Read every value below as a machine-learned estimate of what the stated method would give, not as a calculation or measurement. Some random noise has been added.

When the Ag(111)/tugarinovite-type MoO2(-101) boundary decorated with 0.87 ML of F (remark: this method has passed no lab check, and failed one on pairs that react) is treated with ML-estimated r2SCAN+rVV10, the film-substrate work of separation (including relaxation, with the impurity remaining on the surface where it is more stable) is 1.70 J/m2.
The table lists the ML-estimated r2SCAN+rVV10 relaxed interfacial work of separation for baddeleyite-type ZrO2(111) coated with Na(110), with F at an areal density of 4.0 nm^-2 at the boundary (remark: this method failed a lab check: a work of adhesion's change between two substrates) as about 1.0 J/m2.
For Rh(111) on rutile-type TiO2(110) with S impurities at 9.1e14 cm⁻² between them (remark: this method failed a lab check: a work of adhesion's change between two substrates), the film-substrate work of separation (including relaxation, with the impurity remaining on the surface where it is more stable) at the ML-estimated r2SCAN+rVV10 level of theory is 0.4 J/m2.
Going by ML-estimated r2SCAN+rVV10, the relaxed interfacial work of separation for W(110)/NbO(110) (niobium monoxide structure) with O at a coverage of 3/4 ML between film and substrate (remark: this method has passed no lab check, and failed one on pairs that react) should be 2.1 J/m2.
At the ML-estimated r2SCAN+rVV10 level, the interfacial work of separation (both surfaces relaxed, impurity retained by the one that binds it more strongly) for Cu(111) on RuO2(110) (rutile structure) with C at an areal density of 7.7 nm^-2 trapped beneath the film (remark: this method has passed no lab check, and failed one on pairs that react) is 2.2 J/m2.
If ML-estimated r2SCAN+rVV10 is used for BaWO4(001) (scheelite structure) coated with Rh(001), with 1/3 ML of C at the boundary (remark: this method failed a lab check: a work of adhesion's change between two substrates), the resulting work of separation is 0.6 J/m2.
In the case of TiN(001) bonded to MoB(112) (α-MoB structure) with an amount of F equivalent to 1/4 ML in between (remark: this method has passed no lab check, and failed one on pairs that react), the work of adhesion (energy per area to part the interface into relaxed surfaces, leaving the impurity where the energy is lower) from ML-estimated r2SCAN+rVV10 is about 0.9 J/m².
The separation energy per unit area (after relaxation, impurity kept on the side that minimizes the energy) for W(110) in contact with Hf-ended HfB2(0001) (aluminium diboride structure) across an interface containing 9.4 F atoms per square nanometre (remark: not checked against measurements), according to ML-estimated r2SCAN, is about 0.2 J/m2.
ML-estimated r2SCAN+rVV10 | Zr-ended ZrB2(0001) (aluminium diboride structure) coated with Ru(0001), with 6.4 atoms of Mg per square nanometre at the boundary (remark: this method has passed no lab check, and failed one on pairs that react) | relaxed work of separation (impurity left on the energetically preferred surface) | 2.3 J/m²
For reference, the ML-estimated r2SCAN+rVV10 relaxed film-substrate work of separation for ZrO2(101) (tetragonal zirconia structure) coated with Ni(001), with 9.9e14 O atoms per square centimetre at the boundary (remark: this method failed a lab check: a work of adhesion's change between two substrates) is about 1.0 J/m².
Density functional theory with ML-estimated r2SCAN+rVV10 puts the relaxed work of separation for the Pb(001)/B-ended NbB2(0001) (aluminium diboride structure) junction incorporating Cl at 14.0 atoms per nm² (remark: this method has passed no lab check, and failed one on pairs that react) at 0.42 J/m2.
For the relaxed adhesion energy (work per area to split the interface, minimized over which surface keeps the impurity) for Ti-ended aluminium diboride-type TiB2(0001) covered first with 1.3e15 C atoms per square centimetre and then with Bi(0001) (remark: not checked against measurements), the ML-estimated r2SCAN value is 0.5 J/m2.
With ML-estimated r2SCAN, the impurity-modified work of separation for the Au(111)/C49-type TiSi2(111) junction incorporating N at a coverage of 1/3 ML (remark: not checked against measurements) is 1.1 J/m².
For the CoAl(110)/MgO(001) (rock salt structure) junction incorporating Mg at a coverage of 0.20 ML (remark: not checked against measurements), the ML-estimated r2SCAN work of separation is about 0.44 J/m².
The value we adopt for the ML-estimated r2SCAN relaxed separation work of Ru(0001) in contact with C-ended tungsten carbide-type WC(0001) across an interface containing 6.2e14 atoms/cm² of P (remark: not checked against measurements) is about 1.5 J/m2.
